Rough figures, taken from calculations and perturbed at random

approximate r2SCAN meta-GGA run on GaP (gallium(III) phosphide), Cl_i diffusion, q = +1 finished: migration barrier (in all three dimensions) = 1.44 eV